GaP1−xSbx (x = 0.6875)/AlAs1−xSbx (x = 0.4375) heterojunction, (001) orientation, at the in-plane lattice constant of InP
functional: ML-HSE06 + SOC
remark: this method failed a lab check
hole barrier from the first layer into the second: 0.59 eV

Si1−xGex (x = 0.625)/Si1−xGex (x = 0.28125) heterojunction, (110) orientation, at the in-plane lattice constant of InP
functional: ML-HSE06 + SOC
remark: this method failed a lab check
hole barrier from the first layer into the second: 0.20 eV